# Values estimated by a neural network

## C7H6MgN5 (P21)
ML-r2SCAN+rVV10 results
C33: 29 GPa

## GdNPo (Pnma, #62)
ML-r2SCAN meta-GGA results
C33: 87 GPa

## YNi2Ga (Pnma)
ML-r2SCAN meta-GGA results
C33: 158 GPa

## Zn11H4O3S2 (P21)
ML-r2SCAN+rVV10 results
C33: 77 GPa

## Sr2Pd6P3 (P-62m)
ML-r2SCAN meta-GGA results
C33: 173 GPa

## Ca3Th2Zn8Sn3Pd6 (R-3m)
ML-r2SCAN meta-GGA results
C33: 133 GPa

## SrIrCuZn (R3m, #160)
ML-r2SCAN meta-GGA results
C33: 103 GPa

## Bi4Fe2In5 (P2/m)
ML-r2SCAN meta-GGA results
C33: 66 GPa

## ScZrFeZn (P4mm, #99)
ML-r2SCAN meta-GGA results
C33: 130 GPa

## Ta12Sn3As (Pmmm, #47)
ML-r2SCAN meta-GGA results
C33: 305 GPa

## Ir2NbRh3 (P4/mmm)
ML-r2SCAN meta-GGA results
C33: 470 GPa

## SnTa2Te4 (Pm)
ML-r2SCAN+rVV10 results
C33: 83 GPa

## UCu5Sn (P6_3/mmc, #194)
ML-r2SCAN meta-GGA results
C33: 193 GPa

## SrMn (P4/mmm)
ML-r2SCAN meta-GGA results
C33: 42 GPa

## Er(SeO3)H (Pnma, #62)
ML-r2SCAN meta-GGA results
C33: 123 GPa

## Ca2Co4SbAs3 (P-4m2)
ML-r2SCAN meta-GGA results
C33: 177 GPa

## Y3ZrRh2S9 (R3, #146)
ML-r2SCAN+rVV10 results
C33: 122 GPa

## KFeBeF6 (P2_1/m, #11)
ML-r2SCAN meta-GGA results
C33: 72 GPa

## Ti2Pd2TlBi (I-42d)
ML-r2SCAN meta-GGA results
C33: 154 GPa

## MgIn3Cu12Ni2 (Cmmm, #65)
ML-r2SCAN meta-GGA results
C33: 174 GPa

## Mn3RhCu4 (R3, #146)
ML-r2SCAN meta-GGA results
C33: 231 GPa

## ordered Ba0.05Sr0.75Ca0.2 (P4/mmm, #123)
ML-r2SCAN meta-GGA results
C33: 17 GPa

## La4ZrScPd6 (Cmc21)
ML-r2SCAN meta-GGA results
C33: 110 GPa

## Y6SiTe10 (R-3m, #166)
ML-r2SCAN+rVV10 results
C33: 51 GPa